A fitted model's guesses for possibly hypothetical materials (not first-principles results):

ML-r2SCAN meta-GGA gives ordered YIn0.25Al0.75 (P4/mmm, tetragonal) an imaginary part of the interband dielectric function at 3 eV of 14.6.

ML-r2SCAN meta-GGA predicts that Sr2LaScCu2Mo2 (P4/mmm, tetragonal) has an imaginary part of the interband dielectric function at 3 eV of 10.4.